Estimated by a model fitted to DFT

Formula & Method & Remark & Interface separation energy [J/m^2] \\
\hline
In (101) [I4/mmm]/TaO2 (101) [P42/mnm] interface & ML-predicted r2SCAN+rVV10 & - & 1.07 \\
LaPt2 (100) [Fd-3m]/Sr2Sn (001) [Pnma] interface & ML-predicted r2SCAN+rVV10 & this method failed a lab check: work of separation & 1.73 \\